Calculated results with some random noise added

crystal & space group & case & functional & remark & result \\
\hline
wurtzite GaN & - & In on Ga's site next to a vacancy of N & approximate HSE06 & at or just beyond a band edge in HSE06 & 0/-1 charge-state transition energy above the VBM 2.92 eV \\
rutile SnO2 & - & In occupying one Sn site next to Al at a site normally held by Sn & approximate HSE06 & Al_Sn–In_Sn(+2) can rearrange into a lower defect; the host may rearrange around Al_Sn–In_Sn(+2); the host may rearrange around Al_Sn–In_Sn(+1) & transition level above valence band (+2/+1) -0.07 eV \\
monoclinic HfO2 & P21/c & Y replacing a Hf atom next to the O vacancy & approximate HSE06 & - & ε(+1/0) referenced to the valence band edge 3.84 eV \\
4H-SiC & - & Mg substituting for Si paired with a C interstitial & approximate HSE06 & Mg_Si–C_i can rearrange into a lower defect & E(0/-1) − E_VBM 2.18 eV \\
monoclinic ZrO2 & - & vacant Zr site beside a Cl_O substitution & approximate HSE06 & Cl_O–v_Zr can rearrange into a lower defect & ε(-1/-3) referenced to the valence band edge 2.2 eV \\
c-Si & - & gold substituting for silicon & approximate HSE06 & - & 0/-1 ionization level above the VBM 0.59 eV \\
α-quartz SiO2 & - & Ga on Si's site next to P on Si's site & approximate HSE06 & the host may rearrange around Ga_Si–P_Si(-2) & (0/-2) level measured from the valence band maximum 6.61 eV \\
HfZrO4 & Pc & Sc on the Hf sublattice next to Y substituting for Hf, an ordered alloy & approximate HSE06 & the host may rearrange around Sc_Hf–Y_Hf(+2); the host may rearrange around Sc_Hf–Y_Hf(+1) & thermodynamic charge transition level (+2/+1) from the valence band 0.58 eV \\
zinc-blende GaAs & - & vacancy left by a missing Ga atom with interstitial H as its nearest neighbour & approximate HSE06 & v_Ga–H_i can rearrange into a lower defect & transition level above valence band (0/-1) 0.1 eV \\
InGaZnO4 & P2/m & Sn_In-V_Zn pair, an ordered alloy & approximate HSE06 & the host may rearrange around Sn_In–v_Zn(+1); Sn_In–v_Zn can rearrange into a lower defect & (+1/-1) level measured from the valence band maximum 0.74 eV \\
wurtzite AlN & - & Y replacing an Al atom next to a vacancy on the Al site & approximate HSE06 & Y_Al–v_Al can rearrange into a lower defect & ε(0/-1) above the valence band maximum 1.54 eV \\
β-Ga2O3 & - & Sn substituting for Ga and H at an interstitial site side by side & approximate HSE06 & - & +2/0 ionization level above the VBM 3.59 eV \\
hexagonal La2O3 & - & one Zr atom in place of a host La atom as a nearest neighbour of N occupying one O site & approximate HSE06 & the host may rearrange around N_O–Zr_La(+6); N_O–Zr_La(+6) may not be converged; the host may rearrange around N_O–Zr_La(+5); N_O–Zr_La(+5) may not be converged & energy of the +6/+5 transition above the valence band top 1.18 eV \\
alpha-Al2O3 & - & Ge at an Al site next to a V_O vacancy & approximate HSE06 & Ge_Al–v_O can rearrange into a lower defect & E(+1/0) − E_VBM 5.91 eV \\
wurtzite ZnO & P63mc & Cu on the Zn sublattice and the S-on-O substitution side by side & approximate HSE06 & Cu_Zn–S_O can rearrange into a lower defect & transition level for +2/+1 relative to the VBM 0.28 eV \\
rhombohedral LaAlO3 & - & complex of calcium substituting for lanthanum and nitrogen substituting for oxygen & approximate HSE06 & the host may rearrange around Ca_La–N_O(+1) & thermodynamic charge transition level (+1/-1) from the valence band 1.78 eV \\
hexagonal GeO2 & - & extra, interstitial H atom & approximate HSE06 & the host may rearrange around H_i(-1) & transition level above valence band (+1/-1) 4.67 eV \\
CaF2 & Fm-3m & Na occupying one Ca site with F at an interstitial site as its nearest neighbour & approximate HSE06 & - & thermodynamic charge transition level (+1/0) from the valence band 0.91 eV \\
germanium & - & V_Ge-F_i complex & approximate HSE06 & - & ε(0/-1) above the valence band maximum 0.24 eV \\
rock-salt MgO & - & complex of Sc at a site normally held by Mg and a single Ti atom replacing Mg at nearest-neighbour separation & approximate HSE06 & - & energy of the +3/+2 transition above the valence band top 2.61 eV \\
bixbyite In2O3 & - & first-neighbour pair formed by F on the O sublattice and the O vacancy & approximate HSE06 & - & location of ε(+2/+1) above the valence band edge 2.45 eV \\
wurtzite BeO & - & B on Be's site & approximate HSE06 & - & location of ε(-1/-3) above the valence band edge 8.1 eV \\
zinc-blende InP & F-43m & O_P-H_i pair & approximate HSE06 & O_P–H_i(0) has rearranged away from the named sites & thermodynamic charge transition level (+2/0) from the valence band 0.45 eV \\
cubic BN & - & Be at a site normally held by B and a vacancy on the N sublattice side by side & approximate HSE06 & Be_B–v_N(-2) has rearranged away from the named sites & thermodynamic -1/-2 level above the valence band 5.57 eV \\
bixbyite Y2O3 & - & O_i interstitial & approximate HSE06 & - & ε(0/-2) referenced to the valence band edge 1.96 eV \\